These calculated values have been blurred a little, so none is exact.

Density functional theory with approximate HSE06 puts the E_bind (Zn_Ga′ + V_Ga′′ → (Zn_Ga-V_Ga)′′′, energy released on pairing) for a vacancy–zinc defect pair (V_Ga–Zn_Ga) in zinc-blende GaP (F-43m, no. 216) (remark: Zn_Ga–v_Ga can rearrange into a lower defect; v_Ga can rearrange into a lower defect) at -0.26 eV.
We report the approximate r2SCAN free energy of grain boundary segregation for Fe in hcp Co at 500 K as -0.46 eV.
The value we adopt for the approximate HSE06 metastable trap depth E_c − E_t (+5/+6) of a fluorine–carbon defect pair (F_O–C_O) in bixbyite In2O3 (Ia-3, no. 206) (remark: the host may rearrange around C_O–F_O(+5); C_O–F_O(+5) may not be converged) is about 1.87 eV.
For reference, the approximate r2SCAN activation energy of diffusion for vacancy-mediated copper diffusion on the ruthenium sublattice in hcp Ru is 5.4 eV.
Turning to a GeBi2Te4/BiTeCl van der Waals heterostructure (remark: unreliable, as it has next to no gap; this method failed a lab check: barrier for holes), the approximate r2SCAN+rVV10 with HSE06 band edges valence-band edge of BiTeCl above that of GeBi2Te4 amounts to about -1.53 eV.
Q: What is the approximate HSE06 E_bind (W_In•• + V_Ga′′′ → (W_In-V_Ga)′, energy released on pairing) for a vacancy–tungsten defect pair (V_Ga–W_In) in InGaZnO4 (P2/m, no. 10, ordered mixed crystal) (remark: W_In–v_Ga can rearrange into a lower defect; v_Ga can rearrange into a lower defect)? A: about 3.0 eV.
With exchange and correlation described by approximate PBE0, the E_bind (N_O× + V_O•• → (N_O-V_O)••, energy released on pairing) for a vacancy–nitrogen defect pair (V_O–N_O) in hexagonal La2O3 (P-3m1, no. 164) (remark: a level of N_O–v_O may be missing) is -0.15 eV.
Note on NbPt2 on ZnS(001) (remark: this method failed its lab check): n-SBH with approximate r2SCAN with HSE06 band edges is 1.35 eV.
With approximate r2SCAN, the vacancy formation energy for vacancy-mediated silicon diffusion on the molybdenum sublattice in bcc Mo is about 2.68 eV.
Result for a sulfur–gallium defect pair (S_O–Ga_Zn) in B4 ZnO, approximate r2SCAN level, lowest total energy found for defects 4.57 Å apart minus that of the nearest pair in the +1 charge state: -0.07 eV.
Question: For a sodium–aluminum defect pair (Na_Sr–Al_Ti) in antiferrodistortive SrTiO3 (remark: sensitive to the host's soft mode; the perfect host can distort, which the reference lacks), what is the metastable trap depth E_c − E_t (-2/-1) in approximate HSE06? Answer: about 3.25 eV.
